In what follows, the ML-estimated room-temperature thermal conductivity of BiNiMg is taken as 21.9 W m⁻¹ K⁻¹.
It is well established that the ML-estimated thermal conductivity of Tl₂CsI₃ is 0.318 W/(m K).
In the case of Rb2CdB2S5, the room-temperature ML-estimated thermal conductivity is 0.95 W/(m K).
At ambient conditions the ML-estimated total thermal conductivity of Zr0.05Hf0.95NCl0.7 is 0.078 W/(cm K).
Zn₀.₁₈Mg₀.₈₂Se is characterized by a room-temperature ML-estimated total thermal conductivity of 3.6 W/(m K).
entry: LiBr0.95Cl0.05 | ML-estimated total thermal conductivity | 0.96 W/(m K)
GaRbO₂ datasheet
ML-estimated total thermal conductivity (typ.): 3.86 W/(m K)
The ML-estimated heat conductivity of SrCl₁.₂I₀.₈ is 0.94 W/(m K) at ambient temperature.